Estimated by a model fitted to DFT

We ran ML-HSE06 on substitutional silicon on the sulfur sublattice paired with tantalum on the molybdenum site in molybdenite (MoS2) (P63/mmc) and found that its binding energy (positive if they attract) (between neutral defects) is 0.23 eV.
We ran surrogate HSE06 on a pair made of a substitutional C impurity and an interstitial vanadium atom in germanium-I and found that its association energy (EF at the CBM, > 0 is attractive) is 0.43 eV.